amorphous Si64La36 oxynitride with 22% N
functional: ML-DFT-r2SCAN
remark: a learned potential made the glass
estimated gap with tail states: 3.49 eV

Ni2In3 on top of BeTe(001)
functional: ML-DFT-r2SCAN
interface energy: 0.78 J/m²

BiSbO3 (P2/m, #10), migration of the Bi vacancy, ion charge: 3, path: the easiest
functional: ML-HSE06 on a learned potential's paths
migration barrier: 1.26 eV

dibromine trioxide (P212121, #19)
functional: ML-DFT-HSE06
electronic permittivity: 3.78

SnSb4Se5S2 (P-3m1, #164)
functional: ML-r²SCAN+rVV10
shear modulus: 21.4 GPa

1L PtS2/ZrSiSe
functional: ML-r²SCAN+rVV10 with HSE06 band edges
remark: this method failed a lab check
electron barrier: 0.79 eV

1L WSi2N4/Ru(10-10)
functional: ML-r²SCAN+rVV10 with HSE06 band edges
remark: this method failed a lab check
electron barrier: 0.64 eV

Rb2S(110) [Fm-3m]/BaS3(001) [P-421m] interface
functional: ML-r²SCAN+rVV10 with HSE06 band edges
valence offset (film less substrate): 1.01 eV

C12H16MgK2N12O16 (C2/m)
functional: ML-r²SCAN+rVV10
hole mass: 16.7 m_e

Y(0001)/TaN-terminated ε-Fe2N-type Ta2N(10−11) interface
functional: ML-r²SCAN+rVV10
remark: this method failed a lab check
work of separation: 3.07 J/m²

bilayer InI
functional: ML-r²SCAN+rVV10
remark: this method failed a lab check
work of separation: 0.267 J/m²

zinc hexafluoroantimonate (C2, #5)
functional: ML-r²SCAN and r²SCAN+rVV10
static dielectric constant: 5.06

Y3ScSe4 (Cmmm, #65)
functional: ML-DFT-HSE06
estimated band gap: 0.00 eV

Ti3Sn7O20 (Cmmm), Cr on Sn's site
functional: ML-r²SCAN with HSE06 band edges
remark: further charges may be stable
transition level above valence band (+1/0): 1.16 eV

KNpO2(CO3) (P63/mmc, #194)
functional: ML-r²SCAN0
remark: without LO-TO splitting
highest zone-center phonon: 1527 cm⁻¹

SrZr0.5Hf0.5O3/PbZr0.75Sn0.25O3 on SrSnO3(001)
functional: an ML model of a dielectric-dependent hybrid + SOC
remark: this method failed a lab check
hole barrier from the first layer into the second: -1.19 eV

RbMn2(NO4)3 (P-1, #2)
functional: ML-r²SCAN+U
remark: without LO-TO splitting
highest zone-center phonon: 1459 cm⁻¹

Mg4Ta2O9 (P-3c1, #165), O self-interstitial
functional: ML-DFT-HSE06
remark: further charges may be stable
transition level above valence band (+1/0): 0.97 eV

Cs4AmCrCl8 (I4/mmm, #139)
functional: ML-r²SCAN+rVV10
formation energy: -2.20 eV per atom

amorphous Si-Ca-Zr-O (cation ratio Si:Ca:Zr = 64:25:11)
functional: ML-r²SCAN with HSE06's shift
remark: a learned potential made the glass; this method failed a lab check
estimated Tauc gap: 5.94 eV

CuCo2O3 (R3m, #160), (11-20) facet
functional: ML-r²SCAN+U
ionization energy: 4.95 eV

AgGeAsSe3 (Cc), (010) surface
functional: ML-r²SCAN+D3
surface energy: 0.27 J/m²

Ta3GaC (Cmcm, #63), (010) facet
functional: ML-DFT-r2SCAN
work function: 4.63 eV

Ca2BInS5 (Cmc21, #36), Eu substitutional on B
functional: ML-DFT-HSE06
remark: further charges may be stable
transition level above valence band (0/-1): 1.52 eV